However they are worded, all statements below give machine-learned estimates of the named method's results, not calculations or measurements. Some random noise has been added.

ML-estimated HSE06 | the Sc(i)–Re(Al) center in wurtzite AlN (P63mc) | complex binding energy for neutral pair from neutral constituents (positive if bound) | 0.88 eV
We consider a film of Ag(001) on Ta-terminated Ta2B(001) with 1 ML of Cr at the interface (remark: this method has passed no lab check, and failed one on pairs that react), for which the ML-estimated r2SCAN+rVV10 work of separation (relaxed separated slabs minus the joined interface, per unit area, with the impurity on its preferred side) is about 3.55 J m⁻².
ML-estimated r²SCAN | TiAl2 (relaxed from COD 1528043) on Si(111) with one Ge atom in place of a host Si atom at the interface (remark: an idealized interface) | segregation energy (best interface site versus semiconductor bulk, negative values favour pile-up) | -0.4 eV
The ML-estimated r2SCAN+rVV10 result for the relaxed separation work (lower of the values for leaving the impurity on the film or on the substrate) of K(110) in contact with rock salt-structured TaN(110) across an interface containing 5.7e14 S atoms per square centimetre (remark: this method has passed no lab check, and failed one on pairs that react) is 1.9 J m⁻².
The ML-estimated r²SCAN result for the interface segregation energy of a single Sb atom replacing Si placed at the CoSi2-on-Si(110) interface (remark: an idealized interface) is -0.60 eV.
Turning to the As-Cr pair (As<sub>Si</sub>–Cr<sub>Si</sub>) in diamond cubic silicon (Fd-3m, No. 227), the ML-estimated HSE06 complex binding energy for neutral defects (positive = bound) amounts to 1.80 eV.
